1. fcc Pt, isolated Ga impurity: ML-DFT-r2SCAN solution energy relative to the elemental solute -1.84 eV
2. ThFeCoSi₂(100) surface in I4̄m2: ML-DFT-r2SCAN specific surface energy 1.92 J m-2
3. Cr2WSe5 in P312: ML-r²SCAN+rVV10 shear modulus G 31.5 GPa
4. NaLiGe2Pb2O7 in P-3, (21-30) surface: ML-DFT-r2SCAN VBM depth below vacuum 5.85 eV
5. non-crystalline S-Te (32 at.% Te, balance S): ML-r²SCAN with HSE06's shift (remark: a learned potential made the glass; this method failed a lab check) estimated Tauc-plot optical bandgap 1.02 eV
6. CsOCN in Ima2: ML-DFT-r2SCAN shear modulus G 5.8 GPa
7. InPS₄ in P4̄2c: ML-r²SCAN and r²SCAN+rVV10 εs 7.6
8. Fe₄Pd in Fmmm: ML-DFT-r2SCAN estimated bandgap energy 0.00 eV
9. Ta₂CdC(150) surface in Cmcm: ML-RPBE N adsorption energy (RPBE) -1.80 eV
10. Sn₃O(101̄1) surface in P6/mmm: ML-DFT-r2SCAN specific surface energy 0.26 J m-2
11. In2IrO5 in Cc: ML-DFT-r2SCAN shear modulus G 69 GPa
12. NaHf₅C₂N₄(100) surface in Fm3̄m: ML-RPBE OH adsorption energy (RPBE) -0.70 eV
13. BiScCuO₇ in P3̄: ML-DFT-HSE06 estimated bandgap energy 1.73 eV
14. Ca₃Al₂O₆ in R3̄m, temperature: 300: ML-r²SCAN+rVV10 mean κ_lat at room temperature with no phonon–isotope scattering (r2SCAN phonon BTE) 3.11 W/m·K
15. MgSiSb2 in I-42d, Mo on Sb's site: ML-DFT-HSE06 (remark: further charges may be stable) (0/1−) acceptor level above the valence band 0.74 eV
16. Sr₃Mg₂O₈(011̄5) surface in R3̄m, from the bulk band edges: ML-r²SCAN+U VBM depth below vacuum 4.98 eV
17. KDyP4O12 in C2/c: ML-DFT-HSE06 ε_inf 2.49
18. MnCuGe in Pnma: ML-DFT-r2SCAN bulk modulus K 102 GPa
19. W6IrAu in Pm-3, (221) surface: ML-DFT-PBEsol work function 4.58 eV
20. Pb(001) on GeO2(0001) (quartz structure): ML-r²SCAN+rVV10 (remark: this method failed a lab check) interfacial work of separation 0.29 J m-2
21. SrZr0.75Hf0.25O3/Ba0.5Ca0.5ZrO3 on SrZrO3(001): an ML model of a dielectric-dependent hybrid + SOC (remark: this method failed a lab check) barrier height for holes going from the first layer to the second layer -0.02 eV
22. amorphous Si0.6Ca0.4O1.6 on Si3Ge: ML-r²SCAN with hybrid band edges (remark: a learned potential made the glass; this method failed a lab check) electron injection barrier 2.62 eV
23. non-crystalline Te-Ge-Ga-As-Se (24 at.% Ge, 16 at.% Ga, 12 at.% As and 5 at.% Se, balance Te): an ML model of a learned potential density 5.14 g/cc
24. HfMo₂/β-Ga₂O₃(100) interface: ML-DFT-r2SCAN energy per unit interface area -2.52 J m-2
25. Ag in P6₃/mmc, isolated Sn impurity: ML-DFT-r2SCAN solution energy relative to the elemental solute 0.04 eV
26. yttrium dihydride/gallium nitride (0001̄) interface: ML-DFT-r2SCAN energy per unit interface area 0.56 J m-2
27. non-crystalline Al₂₄.₂Si₁₆.₁O₄₁.₈N₁₇.₉: ML-DFT-r2SCAN (remark: a learned potential made the glass) estimated band gap including tail states 3.42 eV
28. RbBiSiO₅ in Pna2₁: ML-DFT-r2SCAN electronic part of the relative permittivity at the r²SCAN level 3.60
29. Cs₂AuO₂ in I4/mmm: ML-DFT-r2SCAN estimated bandgap energy 0.05 eV
30. cubic magnesium stannide (110)/cubic carbon(111) interface, coincidence cell 4: ML-r²SCAN+rVV10 (remark: this method failed a lab check) interfacial work of separation 3.31 J m-2
31. BaTi₀.₇₅Sn₀.₂₅O₃/strontium titanate, pseudomorphic on NaNbO₃(001): an ML model of a dielectric-dependent hybrid + SOC (remark: this method failed a lab check) barrier height for holes going from the first layer to the second layer -0.24 eV
32. Sc₂CoGe₂(001) surface in C2/m: ML-DFT-r2SCAN work function 3.77 eV